Estimates for ideal, clean interfaces

formula & method & remark & interfacial work of separation [J m⁻²] \\
\hline
Zr(101̄0) [P6₃/mmc] covered by W₂C(010) [Pbcn] & ML-predicted r2SCAN+rVV10 & - & 5.4 \\
SrAg₅(112̄1) [P6/mmm] covered by Na(110) [Im3̄m] & ML-predicted r2SCAN+rVV10 & - & 1 \\
Ba₂BiSbO₆(0001) [R3̄] covered by BaAg₅(0001) [P6/mmm] & ML-predicted r2SCAN+rVV10 & this method failed a lab check: work of separation & 1.2 \\
CrN(100) [Fm3̄m] covered by MgGeP₂(100) [I4̄2d] & ML-predicted r2SCAN+rVV10 & - & 1 \\